Estimates, from a fitted model

For each compound: ML-estimated heat conductivity [W/m·K]; ML-estimated incompressibility [GPa]; ML-estimated modulus of rigidity [GPa]
SrGeS₃ = 1.20 38 19
SrCu1.8As2Pd0.2 = 12.9 67 31
YbSb3O12 [P63/m] = 3.50 56 31
PtPrK₂I₉ = 0.401 12 5.5
NaBTe₂ [Fm3̄m] = 2.02 21 9
InCsO₂ [I4/mcm] = 2.71 61 25
InPPbSe₄ = 0.64 28 14
Zn₀.₅₄Mg₀.₄₆Se = 4.60 57 21
RuCO₄ [I4₁/amd] = 10.1 120 56
SrSiSCu = 5.3 68 42
SnMgAs₂ = 5.6 54 24
F3RbSr = 2.37 43 22
Ga₂BaSiSe₆ = 0.65 40 20
Bi₄Cd₂Se₇S = 0.64 46 20
AsHIr = 12.9 140 64
Cs₀.₀₃K₁.₉₇SnF₄ = 1.02 22 12
Gd₀.₂₈Fe₁.₇₂Si₂O₇ = 4.85 120 60
Pt₂C₂.₁₉₅N₀.₈₃ = 10.4 110 39
FeZrSb = 9.2 120 61
MoS₃ = 7.9 35 23
CdSc₂Li₇PSe₁₀ = 1.18 41 18
In₂Er₂Gd₂Si₆Se₂₁ = 0.88 41 18
IrI₃ = 2.01 23 13
V0.783Ti0.087B2 = 58 240 230
Fe₄YSb₁₂ = 1.64 90 57
SrVAs = 4.09 60 35
LiCsSe = 1.00 21 12
BrO₃ = 2.85 13 10
Nb0.9Hf0.1N1.06 = 14.1 300 170
SmAl₃Te₆ = 0.80 30 17
Sc₉HfTe₂S₅ = 5.1 90 49
PdSe₇Ta₂ = 4.39 42 21